{"formula": "Sc2Nb12SiRu6", "sg": "#227", "xc": "ML-r2SCAN, quasi-harmonic to first order", "average linear CTE at 300 K (r2SCAN) [ppm/K]": 6.3}
{"formula": "RhFe7", "sg": "#187", "xc": "ML-r2SCAN", "mean linear CTE at 300 K [ppm/K]": 12.0}